Li6ZnO4 in P63mc; ML-r²SCAN, quasi-harmonic to first order; mean linear thermal expansion coefficient at 300 K from r2SCAN: 17.5 10⁻⁶/K
monoclinic BiAuOSe in P21; ML-HSE06; optical permittivity ε_opt: 7.96
orthorhombic Y2Ag4Al3 in Fmmm; ML-r2SCAN; bulk modulus: 90 GPa
trigonal La3Sb2Se in P-3m1; ML-r2SCAN; formation enthalpy: -1.79 eV atom⁻¹
hexagonal ScAgGa (11-22) in P-6m2; ML-r2SCAN; γ_surf: 1.25 J/m²
NbB/InGaAs2 (110) Schottky contact; ML-r²SCAN with HSE06 band edges (remark: this method failed a lab check); n-type barrier height: -0.11 eV
Al0.8125Ga0.1875As0.6875P0.3125–AlAs heterointerface, pseudomorphic on GaAs(110); ML-HSE06+SOC (remark: this method failed a lab check); conduction band offset (AlAs relative to Al0.8125Ga0.1875As0.6875P0.3125): -0.02 eV
trigonal Np3Mn4Tl6Pd2 in P-3m1; ML-r²SCAN, quasi-harmonic to first order; mean linear thermal expansion coefficient at 300 K from r2SCAN: 19.5 10⁻⁶/K
fcc Au (111) deposited on cubic LaPb3 (110); ML-r²SCAN+rVV10 (remark: this method failed a lab check); work of interfacial separation: 1.92 J/m²
monoclinic Ti2Rh3Ir3 (210) in Pm; ML-r2SCAN; γ_surf: 2.71 J/m²
CaMgSn2N4 in R-3m; ML-HSE06 with spin-orbit coupling where it matters, over all directions; m_e*: 0.246 mₑ
SiSrScON glass (17.3 at.% Si, 16 at.% Sr, 10 at.% Sc, 38.5 at.% O and 18.1 at.% N); an ML model of a learned potential; mass density (ρ): 3.69 g cm⁻³